Estimates, from a fitted model

For each compound: ML-estimated band-gap energy [electron volts]; ML-estimated highest zone-centre phonon frequency [meV]
Al1.4Ga0.6O3: 7.2, 100
BaBe$_{0.2}$Mg$_{1.8}$As$_2$: 1.4, 45.6
In$_5$Zn$_4$RbTe$_{12}$: 1.5, 25.4
Ba$_2$V$_{0.7}$Nb$_{0.3}$N$_3$: 1.8, 111
Nb$_2$Tl$_3$SbSe$_{11}$: 1.1, 38.9
Na$_{0.7}$K$_{0.3}$TbTe$_2$: 2.0, 20.0
Li2Dy2Ti3O10: 3.5, 103
Pd$_{0.04}$Ni$_{0.96}$P$_2$O$_6$ (C2/c): 4.2, 162
NiSr$_2$SO$_6$: 4.1, 131
K$_2$Sr$_3$B$_{16}$O$_{28}$: 5.0, 188
Tl2Cu2SnSe4: 1.0, 28.0
Sb$_2$AsS$_{0.4}$O$_{1.6}$ (C2/m): 1.5, 68.0
BaCu$_2$Si$_{0.9}$Ge$_{0.1}$Se$_4$: 2.4, 53.8
Mg$_{1.7}$Al$_{0.3}$Sn: 0.34, 31.7
Zn$_2$SO: 3.0, 60.9
AlV$_{0.1}$P$_{0.9}$Se$_4$: 1.9, 62.3
LiIn$_{0.1}$B$_{0.9}$S$_2$: 3.5, 105
AgGa0.11In0.89Te2: 1.0, 23.2
Te$_{0.92}$Mo$_{0.08}$O$_2$: 3.2, 105
AsSSbSn: 0.67, 34.6
GdIn$_3$Te$_6$: 0.70, 23.2
Ta$_2$Ba$_3$S$_9$: 2.0, 53.8
NaEuO2: 3.5, 56.5
NaPGe$_3$O$_8$: 5.2, 139
Tl$_4$Si$_5$Sb$_8$Se$_{24}$: 1.5, 53.6
AgSmTeS: 1.6, 31.1
Ba2CaZr3Se3S6: 1.7, 47.4
NaLaTiO4: 4.1, 99.5
Ag$_2$Cr$_2$MnSr$_2$Te$_7$: 0.52, 27.7
S$_3$Sn$_{1.6}$Zr$_{0.4}$: 1.1, 41.4
OsLi$_2$O$_3$: 0.08, 81.8
Ga$_{0.94}$Ag$_{0.9}$Sn$_{0.06}$Se$_2$: 1.7, 31.6